Formula; Space group; System; Theory; Result
TaSmLiKO5; P4/nmm, No. 129; calculated at 300 K; ML-DFT (r2SCAN); median speed of heat-carrying phonons 2.46 km/s
SmN2 (samarium nitride); Fm-3m, No. 225; Va_N[0], N-rich regime; ML-DFT (r2SCAN); defect formation energy (no ionic relaxation) 0.80 eV
Ti12Al10Si5Sn8O5; P-42m; -; ML-DFT (r2SCAN); elastic constant C44 70.1 GPa
Y2AgV9S18 (yttrium silver vanadium sulfide); C2/m, No. 12; -; ML-DFT (r2SCAN); Im ε_inter at ħω = 0.75 eV 9.3